Estimated by a model fitted to DFT

At the estimated r2SCAN level, Ti on interstitial sites, q = 0 in 4H-SiC shows a migration barrier of 2.64 eV.
At the estimated HSE06 level, C on Si's site next to F on Si's site in diamond cubic Si (Fd-3m) shows a binding energy (positive if they attract) (between neutral defects) of 1.2 eV.
At the ML-predicted HSE06 level, Ga on the Ge site paired with a Ge vacancy with charge -1 in germanium shows a long-range migration barrier of 0.98 eV.
According to ML-predicted r2SCAN, the interstitial Co atom [0] in BN (hexagonal) has a migration enthalpy of 0.17 eV.
At the ML-predicted HSE06 level, the nearest-neighbour configuration of one Na atom in an interstitial position and one F atom in place of a host O atom in low quartz (SiO2) shows a stabilization energy of the pair in F_O(-1) + Na_i(+1) → F_O–Na_i(0) of 1.71 eV.
According to ML-predicted HSE06, O at a S site next to Sc in place of one W atom in 2H-WS2 (P63/mmc) (remark: shallow levels aren't counted) has a (-1/-2) level measured from the valence band maximum of 0.74 eV.
At the estimated r2SCAN level, the O interstitial in C54 TiSi2 shows a migration barrier of 1.06 eV.
According to ML-HSE06, a vacancy left by a missing Zr atom with the Hf monovacancy as its nearest neighbour in Hf0.5Zr0.5O2 in hafnia's polar orthorhombic form, with Hf and Zr in alternate (001) planes has a Fermi-level-dependent binding energy at the host's own trapped hole's level of 1.33 eV.
According to ML-r2SCAN, Ni atom at an interstitial site in charge state 0 in TiO2 (anatase) has a migration barrier of 0.63 eV.
According to estimated HSE06, the Ga_Si-O_Si pair in zinc-blende SiGe (an ordered alloy) has a binding energy (positive if they attract) (Ga_Si(-1) + O_Si(+2) → Ga_Si–O_Si(+1)) of 0.72 eV.
According to ML-predicted HSE06, the F_i-Li_i complex in CuAu-I ordered InGaAs2 (an ordered alloy) has a binding energy evaluated at mid-gap of 0.54 eV.
According to surrogate r2SCAN, interstitial Re carrying total charge +1 in AlN (wurtzite) has a kinetic barrier to long-range diffusion of 2.38 eV.